The numbers that follow are not calculations or measurements: all are machine-learned estimates of what the specified method would give. Some random noise has been added.

The estimated HSE06 data give the pair binding energy (neutral charge states, negative if unbound) for the nearest-neighbour configuration of Al occupying one W site and Cd occupying one W site in bulk 2H-WSe2 as 0.85 eV.
Note that the estimated HSE06 defect binding energy (pair and separate parts all uncharged, positive means bound) for substitutional As on the O site next to the Cl_O substitutional defect in rutile SnO2 is about 1.90 eV.
Checked the estimated HSE06 neutral binding energy (referenced to the two isolated neutral defects, positive if pairing is favoured) for zinc-blende BAs containing one vanadium atom in an interstitial position and H substituting for As as nearest neighbours and got 3.1 eV.
Evaluating the defect binding energy (pair and separate parts all uncharged, positive means bound) for the nearest-neighbour pair of Br on the Se sublattice and the Nb-on-W substitution in bulk 2H-WSe2 with estimated HSE06 gives about 1.8 eV.
The estimated HSE06 value of the pair binding energy (neutral charge states, negative if unbound) for one Na atom in an interstitial position in the first coordination shell of a single O interstitial in BeO (P63mc) is 4.8 eV.
For reference, the estimated HSE06 pair binding energy (neutral charge states, negative if unbound) for a complex of a single Sb atom replacing Se and one P atom in place of a host Se atom at nearest-neighbour separation in zinc-blende ZnSe is 0.9 eV.
Estimated HSE06 puts the defect-pair binding energy for the Au interstitial and Ni substituting for C on neighbouring sites in diamond (remark: all defects neutral) at about 3.9 eV.
Entry for Li at an interstitial site as a nearest neighbour of Br on the Se sublattice in bulk 2H-WSe2: estimated HSE06 neutral complex binding energy = 0.3 eV.
Method: estimated HSE06; property: pairing energy (isolated neutral defects minus neutral pair, positive if bound); structure: N on the Sb sublattice paired with the Ag interstitial at nearest-neighbour distance in GaSb (F-43m); value: about 0.29 eV.
For reference, the estimated HSE06 neutral-pair binding energy (positive when the pair is more stable than its separate neutral parts) for a defect pair in Al2O3 (R-3c) with the P-on-Al substitution next to a vacancy left by a missing Al atom is about 8.17 eV.
System: the nearest-neighbour pair of a single P atom replacing In and an interstitial vanadium atom in InGaAs2 (P-4m2); functional: estimated HSE06; neutral-pair binding energy (positive when the pair is more stable than its separate neutral parts): 1.5 eV.
